Machine-learning estimates for known or invented materials (not calculations):

ML-r2SCAN+rVV10 with HSE06 band edges run on 1L GaSe on a Sb(0001) electrode (remark: this method failed a lab check) finished: n-type barrier height = 0.80 eV
ML-r2SCAN+rVV10 with HSE06 band edges run on 1L SnS on an Ir(100) electrode (remark: this method failed a lab check) finished: n-type barrier height = 0.80 eV
ML-r2SCAN+rVV10 with HSE06 band edges run on 1L HfSe2 on an Ir(100) electrode (remark: this method failed a lab check) finished: n-type barrier height = 0.46 eV
ML-r2SCAN+rVV10 with HSE06 band edges run on 1L GaS on a Nb(100) electrode (remark: this method failed a lab check) finished: n-type barrier height = 1.71 eV